Estimated by a model fitted to DFT

With ML-predicted HSE06, we obtain for the Mo_Si-P_Si pair in 4H-SiC (space group P63mc) (remark: shallow levels aren't counted) a location of ε(+3/+2) above the valence band edge of 0.2 eV.
With ML-HSE06, we obtain for C on O's site next to Li on Hf's site in HfO2 (space group Pca21) a charge-neutral pair binding energy of 7.87 eV.
With ML-predicted HSE06, we obtain for substitutional rhenium on the indium sublattice next to antimony replacing an indium atom in bixbyite In2O3 a binding energy (positive if they attract) (between neutral defects) of -0.22 eV.
With ML-estimated HSE06, we obtain for phosphorus substituting for oxygen next to a lithium atom at an interstitial site in MgO (space group Fm-3m) (remark: shallow levels aren't counted) a position of the +2/+1 level above the VBM of 1.87 eV.